# Neural-network predictions for known or invented materials (not calculations)

MoBi3O7 (P212121)
functional: ML-HSE06
electronic permittivity: 6.04

KCu2TaSe4 (P4/mmm), Se vacancy
functional: ML-DD-RSH-CAM
remark: further charges may be stable
transition level above valence band (+1/0): 1.20 eV

Ta8Sc4HN8 (Cmme), (100) surface plane
functional: ML-r²SCAN
work function: 3.33 eV

MoAg2RaS4 (R3m), point defect Br_S
functional: ML-HSE06
remark: further charges may be stable
transition level above valence band (0/-1): 1.18 eV

AlSb (Pm-3n)
functional: ML-r2SCAN+rVV10
estimated band gap: 1.16 eV

NbRh/GaN (10-10) Schottky junction
functional: ML-r²SCAN
interface energy: 1.06 J/m²

Ni9Ag4B6Pt2 (C2/m)
functional: ML-r²SCAN
estimated band gap: 0.00 eV

amorphous Ag67Ca28Zn5 oxide
functional: ML-r2SCAN+rVV10
remark: a learned potential made the glass
density: 6.19 g/cm³

(La2O3)0.466(Al2O3)0.229(TiO2)0.305 glass
functional: ML-r2SCAN+rVV10
remark: a learned potential made the glass
density: 5.23 g/cm³

Al0.3125Ga0.6875As0.9375Sb0.0625/Ga0.25In0.75P interface on Ge(110)
functional: ML-HSE06 with spin–orbit coupling
remark: this method failed a lab check
hole barrier from the first layer into the second: 0.31 eV

Ga0.1875Al0.8125P/AlP0.6875As0.3125 interface on GaP(110)
functional: ML-HSE06 with spin–orbit coupling
remark: this method failed a lab check
electron barrier from the first layer into the second: -0.14 eV

tetragonal LaOBr (001) deposited on hexagonal CaAgAs (10-10)
functional: ML-r2SCAN+rVV10
remark: this method failed a lab check
work of separation: 0.46 J/m²

bilayer of SiI2
functional: ML-r2SCAN+rVV10
remark: this method failed a lab check
work of separation: 0.192 J/m²

AgNiCa2N (P4/mmm)
functional: ML-r²SCAN
shear modulus: 41.7 GPa

(Al2O3)0.35(SiO2)0.35(Sc2O3)0.109(TiO2)0.19 glass
functional: ML-r2SCAN+rVV10
remark: a learned potential made the glass
Young's modulus: 115 GPa

W77Mo23 glass (at.%)
functional: ML-r²SCAN
remark: a learned potential made the glass; the modulus is about 15% above a fully relaxed glass's
Young's modulus: 219 GPa